{"compound": "lanthanum oxyorthosilicate (La2SiO5)", "space_group": "Pnma, #62", "method": "ML-r2SCAN", "IR intensity of the most intense mode [km/mol]": 1078}
{"compound": "Y3Rh2Sb3", "space_group": "P4/mbm", "method": "ML-r2SCAN", "AU": 0.35}
{"compound": "La2IrPdGe4", "space_group": "Amm2, #38", "method": "ML-r2SCAN", "T_vis of a 10 nm film [%]": 32.8}
{"compound": "Te3SeO12", "space_group": "P2_1, #4", "method": "ML-r2SCAN+D4", "net magnetic moment μ [μB/atom]": 0.000}
{"compound": "NaAg3TiTe4", "space_group": "P-43m, #215", "method": "ML-r2SCAN+rVV10", "E_coh per atom [eV per atom]": 3.30}
{"compound": "ScCrV2O6", "space_group": "P1", "method": "ML-r2SCAN+U and HSE06", "max. longitudinal piezo coefficient e [C/m2]": 1.02}
{"compound": "Pr3GaO6", "space_group": "Cmc21", "method": "ML-r2SCAN", "magnitude of dh [pC/N]": 0.54}
{"compound": "Mg(ClH)I", "space_group": "P6_3mc, #186", "method": "ML-r2SCAN shifted to the HSE06 gap + spin-orbit coupling", "Δn (long-wavelength limit)": 0.052}
{"compound": "55ZrO2·45SiO2 glass", "method": "ML-r2SCAN with HSE06's shift", "remark": "a learned potential made the glass; this method failed a lab check", "refractive index at 633 nm": 1.863}
{"compound": "K2Be2O3", "space_group": "C2/c, #15", "method": "ML-HSE06", "estimated minimum direct band gap [eV]": 5.36}
{"compound": "Ru7W21Se8O24", "space_group": "P2/m, #10", "method": "ML-r2SCAN", "density [g cm⁻³]": 10.7}
{"compound": "RbO (011) [Immm] grown on NbAs (101) [I4_1md]", "method": "ML-r2SCAN+rVV10", "minimum interfacial distance [angstrom]": 3.04}